Surrogate-model predictions for possibly hypothetical materials (not calculations)

- Ga<sub>3</sub>CoRu<sub>2</sub> (P4/mmm, No. 123): ML-DFT-r2SCAN elastic constant C<sub>33</sub> 319 GPa
- ZnIn<sub>5</sub>Y<sub>6</sub> (Cmmm, No. 65): ML-DFT-r2SCAN elastic constant C<sub>33</sub> 80 GPa
- Ta<sub>4</sub>Cu<sub>4</sub>Zr<sub>3</sub> (Immm, No. 71): ML-DFT-r2SCAN elastic constant C<sub>33</sub> 234 GPa
- PdSr<sub>2</sub>N (R-3m, No. 166): ML-DFT-r2SCAN elastic constant C<sub>33</sub> 87 GPa